Compound; Symmetry; Case; Method; Remark; Result
HgZnS2; Pna21; -; ML-r2SCAN; -; bulk elastic modulus 68 GPa
barium in tungsten at 700 K; -; -; ML-r2SCAN; -; GB segregation free energy -3.07 eV
(10-11)-oriented Li2TaVS4 surface; P-6m2; -; ML-r2SCAN; -; electron work function 3.99 eV
(20-1)-oriented GaPaBr6 surface; C2/m; from the bulk band edges; ML-r²SCAN+rVV10; -; IP 6.46 eV
In(HSeO3)(SeO3); Cmc21; -; ML-r²SCAN+rVV10; without LO-TO splitting; ω_max(Γ) 3286 cm-1
β-(AlxGa1−x)2O3 (x = 0.625)/β-In2O3, (001) orientation, at the in-plane lattice constant of β-Al0.25Ga1.75O3; -; -; an ML model of a dielectric-dependent hybrid + SOC; this method failed a lab check; conduction band lineup (β-In2O3 measured from β-Al1.25Ga0.75O3) -2.38 eV
Ca5Ag3/4H-SiC (0001) metal-semiconductor junction; -; -; ML-r2SCAN; -; γ_int 1.44 J m-2
BiGaO3/PbZrxGe1−xO3 (x = 0.25), (001) orientation, at the in-plane lattice constant of SrTiO3; -; -; an ML model of a dielectric-dependent hybrid + SOC; this method failed a lab check; conduction band lineup (PbZr0.25Ge0.75O3 measured from BiGaO3) -0.07 eV
(010)-oriented Sr2TaNi2Ge3Rh2 surface; Cc; -; ML-RPBE; -; ΔE_N (RPBE) -0.58 eV
Pb4SeS3; R-3m; -; ML-r2SCAN; -; estimated E_gap 0.64 eV
BaSnAs2; I-42d; -; ML-r²SCANh; -; ε(0) 20.5
(11-22)-oriented CsNi2CoO6 surface; P-31m; -; an ML model of the study of adsorption in HSE06 (starting from r²SCAN's structures); -; H adsorption energy (HSE06) -1.98 eV
P4/nmm AcOBr(001) on I4/m Ti5Se4(110), fit 2; -; -; ML-r²SCAN+rVV10; this method failed a lab check; ideal work of separation 0.42 J m-2
PbZr0.75Ti0.25O3/SrHfO3 on La0.5Bi0.5Al0.25In0.75O3(001); -; -; an ML model of a dielectric-dependent hybrid + SOC; this method failed a lab check; valence band lineup (PbZr0.75Ti0.25O3 measured from SrHfO3) 1.30 eV
Ag2CdSnSe4; I-4; -; ML-r2SCAN; -; r2SCAN high-frequency relative permittivity 9.1
Ir; Fm-3m; dilute B solute; ML-r2SCAN; -; solution enthalpy referenced to the pure solute element 0.65 eV
CaNi4Rh5; P4/mmm; -; ML-r2SCAN; -; plasma frequency 4.74 eV
rhombohedral RbTbS2 (10-14) on a hexagonal Al4SiC4 (10-10) substrate; -; -; ML-r²SCAN+rVV10 with HSE06 band edges; 4f levels left out; valence band lineup (RbTbS2 measured from Al4SiC4) -1.28 eV
Ba2PtAu3; Pmm2; -; ML-r2SCAN; -; plasma frequency 3.78 eV
orthorhombic Sr2Sn (100) with a tetragonal SrGa4 (112) overlayer; -; -; ML-r²SCAN+rVV10; this method failed a lab check; ideal work of separation 1.10 J m-2
CaScPd; Pnma; -; ML-r2SCAN; -; plasma frequency 2.46 eV
1L GaSe supported on PtTe; -; -; ML-r²SCAN+rVV10; -; unrelaxed work of separation W_sep 0.28 J m-2
LiY2CuSe4; Pmc21; -; ML-r2SCAN; -; average electron effective mass 0.70 m_0
Ti3Sb/Ge (111) metal-semiconductor junction; -; -; ML-r²SCAN with HSE06 band edges; this method failed a lab check; ΦBn 0.49 eV
P3121 BeF2(10-10) on Pnma BaSi2O5(100); -; -; ML-r²SCAN+rVV10 with HSE06 band edges; -; valence band lineup (BeF2 measured from BaSi2O5) -3.25 eV
(001)-oriented NbGa surface; Cmcm; -; ML-r2SCAN; -; electron work function 4.12 eV
tetragonal Ti5Si4 (001) with a hexagonal Nb3Se4 (10-10) overlayer; -; -; ML-r²SCAN+rVV10; this method failed a lab check; ideal work of separation 2.05 J m-2
Zr (0001)/NaTaO3 (010); -; -; ML-r²SCAN+rVV10 with HSE06 band edges; -; ΦBn 0.05 eV
LiScSeS; R3m; -; ML-r2SCAN; -; r2SCAN high-frequency relative permittivity 6.66
BaAl4O7; Pmn21; substitutional Na on the Ba site; ML-r²SCAN with HSE06 band edges; further charges may be stable; (+1/0) thermodynamic transition level above the valence band edge 0.37 eV
tetragonal SrZnF4 (112) with a cubic Ni3Si (111) overlayer; -; -; ML-r²SCAN+rVV10; this method failed a lab check; ideal work of separation 0.84 J m-2
K2LiZnBr5; Cmc21; at T = 300 K; ML-r²SCAN+rVV10; -; phonon thermal conductivity of the isotopically pure crystal 0.49 W/(m·K)